Machine-learning estimates, not calculations

estimated HSE06 run on monoclinic ZrO2, B on Zr's site next to Ge on Zr's site (remark: shallow levels aren't counted) finished: energy of the 0/-1 transition below the conduction band bottom = 4.09 eV
ML-predicted HSE06 run on monoclinic HfO2 (P21/c), O interstitial paired with a single Ba atom replacing Hf at nearest-neighbour distance finished: neutral complex dissociation energy = 1.6 eV
surrogate HSE06 run on 4H-SiC, vacancy on the silicon site beside a Te_C substitution finished: energy gain upon Te_C(+2) + v_Si(-2) → Te_C–v_Si(0) = 5.69 eV
ML-predicted r2SCAN run on wurtzite GaN, Te_N–V_N pair in charge state -2 finished: activation energy for migration = 4.56 eV
surrogate HSE06 run on wurtzite AlN, Ba on Al's site next to Re on Al's site (remark: shallow levels aren't counted) finished: 0/-1 level below the conduction band minimum = 1.76 eV
ML-estimated HSE06 run on α-Al2O3, B on Al's site next to a vacancy of O (remark: shallow levels aren't counted) finished: energy of the +3/+2 transition below the conduction band bottom = 7.91 eV
estimated HSE06 run on diamond cubic Si, nearest-neighbor pair of a Co interstitial and Te in place of one Si atom (remark: shallow levels aren't counted) finished: +2/+1 level relative to the VBM = 0.33 eV
surrogate HSE06 run on Hf0.5Zr0.5O2 in hafnia's polar orthorhombic form, with Hf and Zr in alternate (001) planes, first-neighbour pair formed by a single Re atom replacing Hf and interstitial Li (remark: shallow levels aren't counted) finished: +2/+1 level below the conduction band minimum = 1.99 eV
ML-estimated HSE06 run on C (Fd-3m), Al atom occupying a C site paired with a Li_i interstitial (remark: shallow levels aren't counted) finished: +1/0 ionization level above the VBM = 0.29 eV
surrogate HSE06 run on monoclinic Ga2O3, Sc_Ga-V_O complex (remark: shallow levels aren't counted) finished: transition level above valence band (+2/0) = 2.79 eV